Machine-learning estimates, not calculations

wurtzite AlN, single N atom replacing Al next to one Be atom in place of a host Al atom by ML-estimated HSE06 -> binding energy of the neutral pair 2.25 eV
sapphire (Al2O3), complex of P on the O sublattice and an extra H atom between lattice sites at nearest-neighbour separation by surrogate HSE06 (remark: shallow levels aren't counted) -> ε(+4/+2) − E_V 1.51 eV
cubic GaAs, Re_Ga-Zr_Ga pair by estimated HSE06 (remark: shallow levels aren't counted) -> +2/+1 level, VBM-referenced 0.35 eV
diamond cubic Si, Be on Si's site next to In on Si's site by surrogate HSE06 -> defect-pair binding energy for Be_Si(-2) + In_Si(0) → Be_Si–In_Si(-2) 0.43 eV
monoclinic ZrO2, Nb_Zr substitution next to a Ti_Zr substitution by ML-predicted HSE06 -> fixed-charge binding energy for Nb_Zr(+1) + Ti_Zr(+1) → Nb_Zr–Ti_Zr(+2) -0.07 eV
bixbyite In2O3, I substituting for O next to a F_i interstitial by estimated HSE06 -> energy gain upon I_O(+3) + F_i(0) → I_O–F_i(+3) 0.99 eV
rock-salt MgO, C_O-In_Mg pair by surrogate HSE06 -> association energy for C_O(-1) + In_Mg(+1) → C_O–In_Mg(0) 1.22 eV
crystalline InGaZnO4, with Ga and Zn ordered in rows, nearest-neighbor pair of substitutional Mg on the Zn sublattice and Be at a Ga site by surrogate HSE06 -> binding energy in the neutral charge state 0.02 eV
bulk 2H-WS2, Cd_W substitution paired with Na replacing a W atom by surrogate HSE06 (remark: shallow levels aren't counted) -> 0/-1 level, VBM-referenced 0.12 eV
Hf0.5Zr0.5O2 in hafnia's polar orthorhombic form, with Hf and Zr in alternate (001) planes, C on Zr's site next to La on Zr's site by surrogate HSE06 (remark: shallow levels aren't counted) -> E(-3/-5) − E_VBM 5.02 eV
α-quartz SiO2, Na interstitial as a nearest neighbour of Sc at a site normally held by Si by surrogate HSE06 (remark: shallow levels aren't counted) -> position of the 0/-2 level above the VBM 7.4 eV
monoclinic HfO2, interstitial Ni beside a Sn atom occupying a Hf site by estimated HSE06 -> pair binding energy at total charge +1 0.2 eV
quartz-type GeO2, Ga_Ge-S_O pair by ML-predicted HSE06 -> complex binding energy for total charge +3 3.35 eV
alpha-SnO (space group P4/nmm), In on Sn's site next to Y on Sn's site by ML-predicted HSE06 -> binding energy in the neutral charge state 0.85 eV
Sc2O3 (space group Ia-3), interstitial B carrying total charge -1, bixbyite by ML-estimated HSE06 -> migration enthalpy 1.98 eV
wurtzite GaN, As-on-Ga substitution directly beside the S-on-N substitution by estimated HSE06 -> complex binding energy with E_F at mid-gap -1.26 eV
SrTiO3 (space group I4/mcm), interstitial Ni diffusion, tetragonal, charge +2 by surrogate r2SCAN -> activation energy for migration 1.42 eV
zinc-blende SiGe (space group F-43m), 1NN complex of the Mg_Si substitutional defect with one C atom in place of a host Si atom, an ordered alloy by ML-predicted HSE06 (remark: shallow levels aren't counted) -> transition level above valence band (-1/-2) 0.44 eV
TiO2, F on O moving with a neighbouring V_O in the +1 charge state, anatase by ML-predicted r2SCAN -> energy barrier for diffusion (excluding formation) 2.31 eV
zinc-blende AlAs, Lu on Al's site next to W on Al's site by ML-predicted HSE06 (remark: shallow levels aren't counted) -> 0/-1 charge-state transition energy above the VBM 1.88 eV
cubic Y2O3 (space group Ia-3), nearest-neighbour pair of Si occupying one Y site and P substituting for O by ML-estimated HSE06 -> binding energy for P_O(-1) + Si_Y(-1) → P_O–Si_Y(-2) 1.18 eV
germanium, extra, interstitial lithium atom paired with a Ni_i interstitial by estimated HSE06 -> complex binding energy, Li_i(+1) + Ni_i(0) → Li_i–Ni_i(+1) 0.11 eV
4H-SiC, Te_C-H_i complex by ML-HSE06 -> binding energy (positive if they attract) (Fermi level at the conduction band's bottom) 0.52 eV
rhombohedral LaAlO3 (space group R-3c), N interstitial paired with W occupying one Al site at nearest-neighbour distance by ML-HSE06 -> binding energy for E_F pinned at the valence band's top -1.46 eV
orthorhombic Si2N2O, nearest-neighbour pair of one As atom in place of a host O atom and the H interstitial by ML-predicted HSE06 -> binding energy at E_F = mid-gap 2.19 eV
fluorite CeO2, Mo on the Ce sublattice next to Li on the Ce sublattice by estimated HSE06 (remark: shallow levels aren't counted) -> -2/-3 charge-state transition energy above the VBM 3.22 eV
hexagonal La2O3, Be_La-Mn_La pair by ML-estimated HSE06 (remark: shallow levels aren't counted) -> thermodynamic charge transition level (-3/-4) from the valence band 5.07 eV
beta-Si3N4 (space group P63/m), nearest-neighbour pair of Al substituting for Si and an extra Na atom between lattice sites by ML-predicted HSE06 -> binding energy (positive if they attract) (Al_Si(-1) + Na_i(+1) → Al_Si–Na_i(0)) 0.75 eV
2H-MoS2 (space group P63/mmc), Ga on Mo's site next to a vacancy of Mo by ML-HSE06 (remark: shallow levels aren't counted) -> transition level above valence band (-1/-2) 0.58 eV
monoclinic Ga2O3, Mg on Ga's site next to interstitial Fe by surrogate HSE06 -> binding energy (positive if they attract) (Mg_Ga(-1) + Fe_i(+1) → Mg_Ga–Fe_i(0)) 0.6 eV
CaF2 (space group Fm-3m), N_F–V_F pair carrying total charge +1, fluorite-type by ML-HSE06 -> migration barrier 1.23 eV
zinc-blende ZnSe, Lu-on-Zn substitution and a single Y atom replacing Zn on neighbouring sites by ML-HSE06 -> charge-neutral pair binding energy -0.21 eV